Properties predicted by machine learning for materials that may not exist (not calculations):

crystal & method & remark & predicted optical gap E_opt from Tauc extrapolation [eV] \\
\hline
amorphous Si61Mg33Ti6 oxide & ML-r²SCAN with HSE06's shift & a learned potential made the glass; this method failed a lab check & 4.58 \\
amorphous Ge30S27Se43 & ML-r²SCAN with HSE06's shift & a learned potential made the glass; this method failed a lab check & 1.84 \\
Ta₀.₉₄Ti₀.₀₆O₂.₄₇ glass & ML-r²SCAN with HSE06's shift & a learned potential made the glass; this method failed a lab check & 4.58 \\
B₀.₄₆La₀.₃₁Zr₀.₂₃O₁.₆₁₅ glass & ML-r²SCAN with HSE06's shift & a learned potential made the glass; this method failed a lab check & 5.68 \\
amorphous B23As25Al52 & ML-r²SCAN with HSE06's shift & a learned potential made the glass; this method failed a lab check & 2.00 \\
As₁₁La₅₂Se₃₇ glass & ML-r²SCAN with HSE06's shift & a learned potential made the glass; this method failed a lab check & 2.38 \\
Ge₁₅S₄₀Se₄₅ glass & ML-r²SCAN with HSE06's shift & a learned potential made the glass; this method failed a lab check & 1.93 \\
Sb₂₉Se₄₇Zn₂₄ glass & ML-r²SCAN with HSE06's shift & a learned potential made the glass; this method failed a lab check & 1.10 \\
Ta₀.₅₉Si₀.₁₈Ti₀.₁₇Hf₀.₀₆O₂.₂₉₅ glass & ML-r²SCAN with HSE06's shift & a learned potential made the glass; this method failed a lab check & 4.52 \\
B₀.₅₅Si₀.₃₉Zn₀.₀₆O₁.₆₆₅ glass & ML-r²SCAN with HSE06's shift & a learned potential made the glass; this method failed a lab check & 7.12 \\
amorphous Al83La17 oxynitride with 17% N & ML-r²SCAN with HSE06's shift & a learned potential made the glass; this method failed a lab check & 5.06 \\
Si₀.₅₇Hf₀.₂₂Y₀.₂₁OxNy glass (N/(N+O) = 0.05) & ML-r²SCAN with HSE06's shift & a learned potential made the glass; this method failed a lab check & 5.59 \\